Co2InTi (Pmma, #51), (001) surface plane by ML-RPBE => ΔE_ads(CO) at the RPBE level -0.27 eV
amorphous Te0.52Hf0.3Al0.18O1.49N0.28 by ML-r2SCAN with HSE06's shift (remark: a learned potential made the glass; this method failed a lab check) => estimated E_Tauc 3.40 eV
SrMgSnSe4 (Fdd2) by ML-r2SCAN+rVV10 => estimated bandgap 2.30 eV
Y28Mg3AlIr14Ru7 (P-6m2) by ML-r²SCAN => estimated bandgap 0.00 eV
LaRh5 (P6/mmm, #191), (30-31) surface plane by ML-GGA-PBEsol => work function 4.14 eV
bilayer Ni2PNb2 by ML-r2SCAN+rVV10 (remark: this method failed a lab check) => ideal work of separation 0.393 J/m^2
Ca2LaNpO6 (P-42m) by ML-HSE => estimated bandgap 3.02 eV
Al2BaO4 (P21/m, #11) by ML-r²SCAN => estimated bandgap 4.76 eV
Ho2Te4Tl (P2/m, #10) by ML-r²SCAN => G-modulus 13.2 GPa
AsLi2PSe4 (P1, #1) by ML-r2SCAN and r2SCAN+rVV10 => electronic dielectric constant 6.41
Al6Ga6La7Sn2 (P-62m, #189) by ML-r²SCAN => estimated bandgap 0.00 eV
Er4Pt9Rh3 (Pm-3m, #221) by ML-r²SCAN => ħω_p 3.86 eV
amorphous Cu62La38 oxide by ML-r2SCAN+rVV10 (remark: a learned potential made the glass) => ρ 6.02 g/cm^3
amorphous Al2O3–HfO2–SiO2 (33.3 mol% Al2O3, 34.7 mol% HfO2, 32 mol% SiO2) by ML-r2SCAN+rVV10 (remark: a learned potential made the glass) => formation energy -3.28 eV atom⁻¹
NaAg5Cl6 (C2/m) by ML-r²SCAN => hole effective mass 1.26 m0
film of NbGe2(0001) (P6222) on LiF(100) (Fm-3m) by ML-r2SCAN+rVV10 with HSE06 band edges (remark: this method failed a lab check) => Schottky barrier Φ_n 5.28 eV
monolayer GeS on Re(0001) by ML-r2SCAN+rVV10 with HSE06 band edges (remark: this method failed a lab check) => Schottky barrier Φ_n 0.96 eV
amorphous Si52S19Sb15Se14 by ML-r2SCAN+rVV10 (remark: a learned potential made the glass) => ρ 3.31 g/cm^3
Si2Te3 (P1, #1), neutral v(Te) center, Te-rich by ML-r2SCAN+rVV10 => formation energy 1.37 eV
InSe8Sn6 (R-3, #148), (11-23) surface plane by ML-r2SCAN+rVV10 => work function 5.03 eV
In0.1875Ga0.8125P0.5Sb0.5/In0.125Ga0.875P0.8125Sb0.1875 heterojunction on GaAs0.875P0.125(001) by ML-HSE06 + SOC (remark: this method failed a lab check) => valence band offset of In0.1875Ga0.8125P0.5Sb0.5 with respect to In0.125Ga0.875P0.8125Sb0.1875 0.57 eV
CuLaSTe (P4/nmm, #129), neutral v(S) center, S-rich by ML-r²SCAN => formation energy 3.91 eV
Cl6Cs2Th (Fm-3m, #225) by ML-r2SCAN+rVV10 => B_0 16.4 GPa
Pd (Fm-3m), dilute Te solute by ML-r²SCAN => enthalpy of solution from the pure element -0.84 eV